At the ML-r²SCAN level, ordered Zn0.5Hg0.25Cd0.25S (space group I-42m) (T = 300 K) shows an isotopically pure lattice thermal conductivity of 3.20 W/(m K).
According to ML-r²SCAN, Al in Pt at 850 K has a free energy of segregation to grain boundaries of 0.00 eV.
At the ML model of a learned potential level, amorphous Al61Si26Mg13 oxide shows a density of 2.71 g/cm³.
According to ML-r2SCAN+rVV10, Bi3S4Cl(401) (space group C2/m) has an ionization energy of 6.15 eV.
According to ML-r2SCAN+rVV10, a neutral V_N center in HfZnSr3N4 (space group Pnna) (in the nitrogen-rich limit) has a formation energy of 2.91 eV.
According to ML-r2SCAN with HSE06 band edges, a N_Si center in SiS2 (space group I-42d) (remark: further charges may be stable) has a transition level above valence band (+1/0) of 1.35 eV.
At the ML-r2SCAN+rVV10 level, KNdS2 (10-14) grown on CeO2 (111) (remark: this method failed a lab check) shows a work of separation of 0.80 J/m².
At the ML-r2SCAN+rVV10 level, BaGe7Te4Se5 (space group C2/m) shows a shear modulus of 19.7 GPa.
At the ML-r²SCAN level, Ti4AsSiN2 (space group P-6m2) shows a shear modulus of 111 GPa.
According to ML-r2SCAN+rVV10, GaLi6As3(010) (space group P-1) has a surface energy of 0.57 J/m2.
At the ML-r²SCAN level, ZnRu4Zr5 (space group P4/mmm) shows a plasma frequency of 3.14 eV.
According to ML-r²SCAN, CsVTeO6 (space group Imma) has a formation energy of -1.90 eV/atom.
At the ML-GW (G0W0@r2SCAN) level, Tb3AgGeS7 (space group P63) (remark: 4f levels left out) shows a predicted band gap of 3.10 eV.
At the ML-r²SCAN level, amorphous In54Ge23Sn16Zn7 oxide (remark: a learned potential made the glass) shows a static dielectric constant of 14.1.
At the ML-r²SCAN level, ScTaSi2Ni2Ge2 (space group Pnma) shows a formation energy of -0.56 eV/atom.
At the ML-HSE06 level, IrGa5Ge3O15 (space group P21/m) shows a formation energy of -1.69 eV/atom.